Output of a DFT surrogate.

With ML-r²SCAN+rVV10 with HSE06 band edges, we obtain for the cubic CeO2(110)/orthorhombic Ba2PdF6(100) interface a valence offset (film less substrate) of 0.43 eV.
Calculations on Fm-3m LiCl(100) on P42/mnm TiO2(100) with ML-r²SCAN+rVV10 with HSE06 band edges yield a valence offset (film less substrate) of 0.28 eV.
Calculations on the cubic BaZrO3(110)/orthorhombic Sr3SiO(010) interface, lattice match 3 with ML-r²SCAN+rVV10 with HSE06 band edges yield a valence offset (film less substrate) of -4.39 eV.
Calculations on the orthorhombic RuGa2(001)/cubic Ge(111) interface with ML-r²SCAN+rVV10 with HSE06 band edges yield a valence offset (film less substrate) of 0.19 eV.
With ML-r²SCAN+rVV10 with HSE06 band edges, we obtain for the cubic ZnSe(100)/cubic LaAlO3(110) interface, lattice match 3 a valence offset (film less substrate) of 2.37 eV.
With ML-r²SCAN+rVV10 with HSE06 band edges, we obtain for F-43m LiZnP(110) on Fm-3m YN(100) a valence offset (film less substrate) of 0.56 eV.
Calculations on the hexagonal WSe2(0001)/tetragonal CdZnTe2(100) [zincblende (110)] interface, lattice match 2 with ML-r²SCAN+rVV10 with HSE06 band edges yield a valence offset (film less substrate) of 0.19 eV.
Calculations on the cubic Gd2Ti2O7(100)/hexagonal ZnO(10-10) interface, lattice match 4 with ML-r²SCAN+rVV10 with HSE06 band edges (remark: 4f levels left out) yield a valence offset (film less substrate) of -0.68 eV.
With ML-r²SCAN+rVV10 with HSE06 band edges, we obtain for the orthorhombic SiSe2(010)/hexagonal LiO(11-20) interface a valence offset (film less substrate) of -0.10 eV.
With ML-r²SCAN+rVV10 with HSE06 band edges, we obtain for the monoclinic SrGa4O7(100)/orthorhombic MgSiN2(100) interface a valence offset (film less substrate) of -1.02 eV.
Calculations on the cubic CdS(110)/SrHfO3(100) [Amm2] interface with ML-r²SCAN+rVV10 with HSE06 band edges yield a valence offset (film less substrate) of 1.21 eV.
With ML-r²SCAN+rVV10 with HSE06 band edges, we obtain for the orthorhombic LaYO3(001)/cubic GeTe(100) interface, lattice match 3 a valence offset (film less substrate) of -3.32 eV.
With ML-r²SCAN+rVV10 with HSE06 band edges, we obtain for the orthorhombic LaLuO3(001)/monoclinic MgV2O6(001) interface a valence offset (film less substrate) of 0.89 eV.
Calculations on the cubic CaS(100)/tetragonal Si3Ge(112) [diamond structure (110)] interface, lattice match 3 with ML-r²SCAN+rVV10 with HSE06 band edges yield a valence offset (film less substrate) of -2.13 eV.
With ML-r²SCAN+rVV10 with HSE06 band edges, we obtain for the orthorhombic LiB3O5(210)/cubic Ge(100) interface, lattice match 2 a valence offset (film less substrate) of -5.13 eV.
With ML-r²SCAN+rVV10 with HSE06 band edges, we obtain for the rhombohedral GeTe(11-20)/monoclinic ScAl3N4(010) [wurtzite (11-20)] interface a valence offset (film less substrate) of 2.63 eV.
Calculations on the cubic BaZrO3(110)/Ni(100) [Fd-3m] interface, lattice match 4 with ML-r²SCAN+rVV10 with HSE06 band edges yield a valence offset (film less substrate) of -2.15 eV.
Calculations on the cubic SrTiO3(100)/tetragonal BaTe3(100) interface with ML-r²SCAN+rVV10 with HSE06 band edges yield a valence offset (film less substrate) of -1.39 eV.
Calculations on Pnma CaH2(011) on I4/mmm Ba2PbO4(001) with ML-r²SCAN+rVV10 with HSE06 band edges yield a valence offset (film less substrate) of 0.76 eV.
With ML-r²SCAN+rVV10 with HSE06 band edges, we obtain for I4/mmm Sm2O2Te(102) on R-3m NaErS2(10-14) (remark: 4f levels left out) a valence offset (film less substrate) of 1.40 eV.
With ML-r²SCAN+rVV10 with HSE06 band edges, we obtain for the tetragonal MgF2(100)/orthorhombic CsPbBr3(010) interface a valence offset (film less substrate) of -5.18 eV.
Calculations on I4/mmm Li2CN2(101) on Fm-3m CaO(100) with ML-r²SCAN+rVV10 with HSE06 band edges yield a valence offset (film less substrate) of 0.29 eV.
With ML-r²SCAN+rVV10 with HSE06 band edges, we obtain for the rhombohedral Ba2NF(0001)/trigonal Ag2BaS2(0001) interface a valence offset (film less substrate) of 1.35 eV.
With ML-r²SCAN+rVV10 with HSE06 band edges, we obtain for Cmcm La3TaO7(100) on Pca21 ZrO2(100) a valence offset (film less substrate) of 1.95 eV.